Surrogate-model predictions

Calculations on the Cu-vacancy pair (Cuᵢ–Va_O) in monoclinic HfO₂ with ML-DFT-HSE06 (remark: shallow levels aren't counted) yield a transition level ε(−2/−3) measured from the VBM of 5.59 eV.

Calculations on Bi on C's site next to Cl on C's site in 4H-SiC (P63mc) with estimated DFT-HSE06 (remark: shallow levels aren't counted) yield a transition level ε(0/−1) measured from the VBM of 2.77 eV.